# Values estimated by a neural network (not simulated directly)

[ML-LDA] tetragonal Ti₃NiZn₂ [P4/mmm, no. 123], (203) surface plane: work function φ = 4.26 eV
[ML-HSE06] K5Ti2Ge3Bi5O20 [P1]: estimated electronic band gap = 4.16 eV
[ML-r2SCAN+rVV10 with HSE06 band edges] TiO₂(101) (I4₁/amd) on SrF₂(111): valence band step from SrF₂ to TiO₂ = 2.18 eV
[ML-r2SCAN] monoclinic Li₂MnSnSe₄ [Pc, no. 7]: ion-clamped dielectric constant (r²SCAN) = 5.31
[ML-r2SCAN] orthorhombic Ni₅Pd [Pmmn, no. 59], Ni–Pd exchange defect, charge: 0: site-exchange energy for two neighboring atoms = -0.11 eV
[ML-r2SCAN] rhombohedral AuRhO₃ [R3c, no. 161], (11-20) surface plane: valence band maximum below the vacuum level = 5.98 eV
[ML-r2SCAN+rVV10] tetragonal NaCu₂AsSe₄ [I-42m, no. 121]: estimated electronic band gap = 0.31 eV
[ML-r2SCAN] orthorhombic Sb₂Se₂S [Pnma, no. 62]: ion-clamped dielectric constant (r²SCAN) = 14.9
[ML-r2SCAN+rVV10] bilayer of Pd₅AlI₂ (remark: this method failed a lab check): work of adhesion = 0.385 J m-2
[ML-DD-RSH-CAM] rhombohedral YAl₃(BO₃)₄ [R32, no. 155], Si_Al (remark: further charges may be stable): (+/0) thermodynamic transition level above the valence band edge = 7.99 eV
[ML-r2SCAN+rVV10] a-Si₂₃Te₆₃Se₁₄ (at.%) (remark: a learned potential made the glass): energy of formation ΔEf = -0.04 eV atom⁻¹
[ML-r2SCAN] orthorhombic ordered Sn₀.₇₅Si₀.₂₅O₂ [Immm, no. 71], (011) surface plane, from the bulk band edges: valence band maximum below the vacuum level = 8.22 eV